Please note that all values here are machine-learned estimates of the indicated method's results, not actual calculations or measurements. Some random noise has been added.

Within the estimated DFT (r2SCAN) approximation, the energy of segregation (dopant at the optimal interface site minus dopant in the semiconductor) for an interface between LaGe and Si(111) containing O at an interstitial site (remark: an idealized interface) takes the value about -1.23 eV.
Using estimated DFT (r2SCAN), we find that the minimum segregation energy (interface minus semiconductor interior, at the most favourable site) for a single Bi atom replacing Si in the interfacial region of Y (hcp)/Si(110) (remark: an idealized interface) is -1.41 eV.
Estimated DFT (r2SCAN) predicts the best-site segregation energy for an interface between TaC and SiGe(110) containing an extra Hf atom between lattice sites (remark: an idealized interface) to be about -3.5 eV.
Note that the estimated DFT (r2SCAN) bulk-to-interface transfer energy (dopant energy at the best interface site minus that in the semiconductor) for Mg at a site normally held by Si where Hf₄CuSi₄ (relaxed from COD 7213544) meets SiGe(110) (remark: an idealized interface) is -2.60 eV.
For the segregation energy of an interstitial Pd atom at the boundary between Si(111) and a film of TiGe₂ (remark: an idealized interface), estimated DFT (r2SCAN) yields -1.43 eV.
For In on the Si sublattice at the boundary between Si(111) and a film of ScNi₂Ga (remark: an idealized interface), the segregation energy (final minus initial energy as the dopant leaves the semiconductor interior for the best interface site) expected from estimated DFT (r2SCAN) is -1.64 eV.
The interface segregation energy (referenced to the dopant inside the semiconductor, negative if the best interface site attracts it) that estimated DFT (r2SCAN) assigns to Te at a site normally held by Si at the boundary between SiGe(001) and a film of NbIr (remark: an idealized interface) is about -1.80 eV.
For Se substituting for Si at an interface site in the Ga/Si(111) stack (remark: an idealized interface), estimated DFT (r2SCAN) gives the interfacial dopant segregation energy as -2.2 eV.
Question: For an extra Sc atom between lattice sites at the interface of YSb on Ge(001) (remark: an idealized interface), what is the segregation energy (minimum dopant energy over interface sites minus its energy within the semiconductor) in estimated DFT (r2SCAN)? Answer: -1.69 eV.
For one Sc atom in an interstitial position placed at the TaB₂ (AlB2 type)-on-SiGe(110) interface (remark: an idealized interface), we find the estimated DFT (r2SCAN) interfacial segregation energy (energy at the preferred interface site, taking the semiconductor interior as zero) to be -1.89 eV.
The estimated DFT (r2SCAN) value of the dopant segregation energy for one Pd atom in an interstitial position at the interface between Zr₂Cu and Si(111) (remark: an idealized interface) is about -1.3 eV.
The short answer is that the estimated DFT (r2SCAN) energy of segregation (dopant at the optimal interface site minus dopant in the semiconductor) for Ru at an interstitial site sitting between the WSi₂ film and the Si(001) surface (remark: an idealized interface) is -2.5 eV.
The interface segregation energy that estimated DFT (r2SCAN) assigns to the ZrGe₂/Si(001) heterointerface hosting one Au atom in an interstitial position (remark: an idealized interface) is -1.8 eV.
